Crystal	Symmetry	Theory	Least unscreened plasma energy over polarisations [eV]
Ca$_{10}$Zn$_{3}$In$_{4}$Ga$_{5}$	C2/m, No. 12	ML-r²SCAN	1.45
Zr$_{7}$Rh$_{3}$B$_{16}$	R$\bar{3}$m, No. 166	ML-r²SCAN	2.34
Cu$_{2}$Ni$_{3}$W$_{3}$	P312, No. 149	ML-r²SCAN	2.74
ZrSc$_{15}$Pd$_{2}$Ru$_{21}$Au$_{7}$	Pmm2, No. 25	ML-r²SCAN	2.61
AgZnO$_{2}$	P6$_{3}$/mmc, No. 194	ML-r2SCAN+U	2.85
YSc2FeGe8	I4mm	ML-r²SCAN	2.30
Lu$_{8}$P$_{3}$NS$_{4}$	R$\bar{3}$m, No. 166	ML-r²SCAN	3.87
YScZr2Sb2	I4mm	ML-r²SCAN	2.51
Hf$_{3}$Ir$_{2}$NiIn$_{3}$	P$\bar{6}$2m, No. 189	ML-r²SCAN	1.12
Zr$_{6}$NiAu$_{2}$	P$\bar{6}$2m, No. 189	ML-r²SCAN	2.28
Sr2N2Ge3	Cmcm	ML-r²SCAN	1.16
Zr$_{4}$NbRh$_{3}$Au$_{8}$	Pmma, No. 51	ML-r²SCAN	2.40
Ca$_{3}$Pt$_{4}$Ga$_{7}$	C2/m, No. 12	ML-r²SCAN	2.92
ZrCoZn	P-62m	ML-r²SCAN	2.27
SrInMg	C2/m, No. 12	ML-r²SCAN	2.63
MgZnAl14	Amm2	ML-r²SCAN	8.98
Y6C2PSe3	C2/m	ML-r²SCAN	2.73
Cr$_{2}$RuMg	P4/mmm, No. 123	ML-r²SCAN	2.39
Ba$_{2}$MgIr$_{3}$Sn$_{4}$	P$\bar{4}$m2, No. 115	ML-r²SCAN	2.43
Fe$_{2}$PtGa	P4/mmm, No. 123	ML-r²SCAN	4.68
Sr$_{3}$In$_{2}$Al	P42$_{1}$2, No. 90	ML-r²SCAN	2.73
ScNiRhSi	I$\bar{4}$m2, No. 119	ML-r²SCAN	1.93
Pt3Rh3CuCo2	P-62m	ML-r²SCAN	3.80
Y$_{2}$In$_{2}$AlSn$_{3}$	Pmmm, No. 47	ML-r²SCAN	5.87
TaNb6Au	Amm2	ML-r²SCAN	4.54
Hf2CoAl3	R-3m	ML-r²SCAN	2.90
CaPd$_{2}$Sn	P6$_{3}$/mmc, No. 194	ML-r²SCAN	4.66
LaHf$_{2}$Mo$_{2}$	I4/mmm, No. 139	ML-r²SCAN	3.31
Ca2Ni4AgAs3	P-4m2	ML-r²SCAN	3.36
Ca$_{17}$Mg$_{18}$In$_{3}$Ir$_{12}$	I4/mmm, No. 139	ML-r²SCAN	2.07
Ba$_{4}$NbZn$_{2}$Ga$_{9}$Rh$_{4}$	R3m, No. 160	ML-r²SCAN	1.49
ScAl$_{4}$B$_{4}$	P4$_{2}$/nmc, No. 137	ML-r²SCAN	3.10